Surrogate-model predictions

compound, theory, remark, result
Imm2 Cu2GeTe3(010) on P42/mnm RuIn3(001), surrogate r2SCAN+rVV10, this method failed a lab check: work of separation, work of separation per unit area 1.01 J m-2
Be(0001) on La2SiO5(100) (X1 oxyorthosilicate structure), surrogate r2SCAN+rVV10, this method failed a lab check: a work of adhesion's change between two substrates, interface separation energy 1.11 J m-2
SrPd₂(100) [Fd3̄m]/CrB₄(101) [Pnnm] junction, surrogate r2SCAN+rVV10, -, work of separation per unit area 2.95 J m-2
Li(110)/ScB₂(101̄1) (aluminium diboride type) interface, surrogate r2SCAN+rVV10, "this method has passed no lab check, and failed one on pairs that react", interface separation energy 1.89 J m-2
NiAs(101̄0) [P6₃/mmc]/Ge(111) [Fd3̄m] junction, surrogate r2SCAN+rVV10, this method failed a lab check: work of separation, work of separation per unit area 1.51 J m-2
Sn(100) [I4₁/amd]/LiRhO₂(101̄4) [R3̄m] junction, surrogate r2SCAN+rVV10, this method failed a lab check: work of separation, work of separation per unit area 1.7 J m-2
CoPt(100) [P4/mmm]/Te(101̄0) [P3₁21] junction, surrogate r2SCAN+rVV10, this method failed a lab check: work of separation, work of separation per unit area 2.17 J m-2
Al₃Sc(111)/MgWO₄(010) (wolframite type) interface, surrogate r2SCAN+rVV10, this method failed a lab check: a work of adhesion's change between two substrates, interface separation energy 0.73 J m-2
I4/mmm La2O2Te(101) on I4/mmm Sm2O2Te(101), surrogate r2SCAN+rVV10, -, work of separation per unit area 1.75 J m-2
Ni₂Si(101) [Pnma]/SrZn₂P₂(0001) [P3̄m1] junction, surrogate r2SCAN+rVV10, this method failed a lab check: work of separation, work of separation per unit area 1.77 J m-2
Ni₃Sn₄(100) [C2/m]/Au(111) [Fm3̄m] junction, surrogate r2SCAN+rVV10, -, work of separation per unit area 2.47 J m-2
Fe(110) [Im3̄m]/TbHg(100) [Pm3̄m] junction, surrogate r2SCAN+rVV10, -, work of separation per unit area 3.33 J m-2
P213 PtAl(110) on Fm-3m Rh(110), surrogate r2SCAN+rVV10, -, work of separation per unit area 4.75 J m-2
VRh₃(110) [Pm3̄m]/Cu(110) [Fm3̄m] junction, surrogate r2SCAN+rVV10, -, work of separation per unit area 3.89 J m-2
MnGa(001) [P4/mmm]/YB₆(110) [Pm3̄m] junction, surrogate r2SCAN+rVV10, -, work of separation per unit area 3.67 J m-2
P-3m1 MgBe2N2(0001) on Ama2 Sr2SnS4(100), surrogate r2SCAN+rVV10, -, work of separation per unit area 0.35 J m-2
Fm-3m AgCl(110) on F-43m BeS(110), surrogate r2SCAN+rVV10, -, work of separation per unit area 0.58 J m-2
RbHoS₂(112̄0) [R3̄m]/RbYS₂(112̄0) [R3̄m] junction, surrogate r2SCAN+rVV10, -, work of separation per unit area 0.56 J m-2
MoS₂(0001) [R3m]/KSmS₂(0001) [R3̄m] junction, surrogate r2SCAN+rVV10, -, work of separation per unit area 0.24 J m-2
CoAl(110) [Pm3̄m]/CaZrO₃(010) [Pnma] junction, surrogate r2SCAN+rVV10, this method failed a lab check: work of separation, work of separation per unit area 1.36 J m-2
Ni(111)/MgSiN₂(100) (β-NaFeO2 type) interface, surrogate r2SCAN+rVV10, this method failed its lab check, interface separation energy 2.39 J m-2
Ni₃N(0001) [P6₃22]/Zr₅Te₄(110) [I4/m] junction, surrogate r2SCAN+rVV10, -, work of separation per unit area 2.25 J m-2
BeO(0001)A [P6₃mc]/CaGa₄O₇(100) [C2/c] junction, surrogate r2SCAN+rVV10, -, work of separation per unit area 2.3 J m-2
CuSe₂(001) [Pnnm]/TaP(101) [I4₁md] junction, surrogate r2SCAN+rVV10, -, work of separation per unit area 2.94 J m-2
Mn₂Au(001) [I4/mmm]/HfO₂(001) [P4₂/nmc] junction, surrogate r2SCAN+rVV10, this method failed a lab check: work of separation, work of separation per unit area 1.56 J m-2
HfSe₃(101̄) [P2₁/m]/SrUO₄(011̄2) [R3̄m] junction, surrogate r2SCAN+rVV10, -, work of separation per unit area 0.61 J m-2
Ta₃B₂(100) [P4/mbm]/RbN₃(100) [I4/mcm] junction, surrogate r2SCAN+rVV10, this method failed a lab check: work of separation, work of separation per unit area 1.24 J m-2
Cr₃C₂(001) [Pnma]/Sr₃Ti₂O₇(001) [I4/mmm] junction, surrogate r2SCAN+rVV10, this method failed a lab check: work of separation, work of separation per unit area 1.28 J m-2
Al(111)/MoN(101̄0) (δ-MoN type) interface, surrogate r2SCAN+rVV10, "this method has passed no lab check, and failed one on pairs that react", interface separation energy 2.22 J m-2
TaS₂(0001) [P6₃/mmc]/Bi₂O₂Te(112) [I4/mmm] junction, surrogate r2SCAN+rVV10, this method failed a lab check: work of separation, work of separation per unit area 0.51 J m-2
Ba₃SnO(100) [Pm3̄m]/Au(100) [Fm3̄m] junction, surrogate r2SCAN+rVV10, -, work of separation per unit area 2.04 J m-2
P63/mcm Ti5Si3(10-10) on Cmc21 WP2(010), surrogate r2SCAN+rVV10, -, work of separation per unit area 3.34 J m-2